Estimated by a model fitted to DFT

surrogate HSE06 run on α-quartz SiO2 (P3221), Al on Si's site next to Y on Si's site (remark: shallow levels aren't counted) finished: energy of the +2/+1 transition above the valence band top = 0.21 eV
ML-predicted HSE06 run on monoclinic HfO2 (P21/c), nearest-neighbour configuration of Nb occupying one Hf site and an extra Cu atom between lattice sites (remark: shallow levels aren't counted) finished: position of the +3/+2 level above the VBM = 2.08 eV
surrogate HSE06 run on β-Ga2O3 (C2/m), F_O substitutional defect and a single F interstitial side by side (remark: shallow levels aren't counted) finished: transition level for +1/0 relative to the VBM = 0.51 eV
surrogate HSE06 run on Si2N2O (Cmc21), Ga at a site normally held by Si next to an extra F atom between lattice sites (remark: shallow levels aren't counted) finished: location of ε(+1/0) above the valence band edge = 0.06 eV
estimated HSE06 run on alpha-Al2O3, Hf in place of one Al atom next to an extra, interstitial Mn atom (remark: shallow levels aren't counted) finished: transition level for +2/+1 relative to the VBM = 4.64 eV
estimated HSE06 run on cubic BN, W-on-B substitution directly beside one Hf atom in place of a host B atom (remark: shallow levels aren't counted) finished: +3/+2 level, VBM-referenced = 1.73 eV
estimated HSE06 run on wurtzite ZnO, C replacing a Zn atom next to Cl replacing an O atom (remark: shallow levels aren't counted) finished: transition level above valence band (+3/+1) = 1.48 eV
ML-estimated HSE06 run on bixbyite Sc2O3, Lu_Sc-Mn_i complex (remark: shallow levels aren't counted) finished: 0/-1 thermodynamic level (from VBM) = 5.03 eV
ML-HSE06 run on MgO (Fm-3m), complex of lanthanum in place of one magnesium atom and a missing oxygen atom (remark: shallow levels aren't counted) finished: transition level above valence band (+1/0) = 6.18 eV
ML-HSE06 run on c-Si, Se_Si substitutional defect with interstitial Na as its nearest neighbour (remark: shallow levels aren't counted) finished: energy of the +1/0 transition above the valence band top = 1.06 eV
ML-HSE06 run on ZrSiO4 (I41/amd), As occupying one O site adjacent to Cu occupying one Zr site (remark: shallow levels aren't counted) finished: ε(-2/-3) referenced to the valence band edge = 4.09 eV
estimated HSE06 run on Hf0.5Zr0.5O2 in hafnia's polar orthorhombic form, with Hf and Zr in alternate (001) planes, nearest-neighbour pair of substitutional Cd on the Hf site and Mn substituting for Hf (remark: shallow levels aren't counted) finished: transition level above valence band (-4/-5) = 5.11 eV